ML estimates for real and hypothetical materials:

1. Ba2(SeO3)F2 (space group Pnma, no. 62): ML-DFT-r2SCAN hole mass 7.6 m_e